Read every value below as a machine-learned estimate of what the stated method would give, not as a calculation or measurement. Some random noise has been added.

ML-HSE06 hybrid DFT puts the binding energy (positive if they attract) (between neutral defects) for the lanthanum-oxygen pair (La_Ge–O_i) in tetragonal germanium(IV) oxide at about 0.9 eV.
The ML-HSE06 hybrid DFT prediction for the neutral binding energy (referenced to the two isolated neutral defects, positive if pairing is favoured) of an added Zn atom on top of the layer in the first coordination shell of S at a site normally held by Se in MoSe2 monolayer is about 0.7 eV.
For the Bᵢ–Bi_P center in zinc-blende InP (F4̄3m), the E_b (neutral pair from neutral constituents, positive if bound) at the ML-HSE06 hybrid DFT level of theory is about 0.3 eV.
In this work, the E<sub>b</sub> for neutral defects (positive = bound) for the As vacancy adjacent to Ni incorporated on the Ga sublattice (V<sub>As</sub>–Ni<sub>Ga</sub>) in cubic GaAs at the ML-HSE06 hybrid DFT level is 1.0 eV.
The ML-HSE06 hybrid DFT functional places the pair binding energy (neutral pair from neutral constituents, energy cost of separating the pair) for Cu on B's site next to interstitial Ag in hexagonal BN at 5.47 eV.
With ML-HSE06 hybrid DFT, the binding energy Eb (neutral defects, positive if bound) for Bi on O's site next to interstitial Ni in anatase TiO2 (I41/amd) is 1.57 eV.
Based on ML-HSE06 hybrid DFT, the binding energy for neutral defects (positive = bound) for a pair made of a cadmium substitutional on lanthanum and a fluorine substitutional on oxygen in rhombohedral lanthanum aluminium oxide (R-3c) is estimated at 4.4 eV.
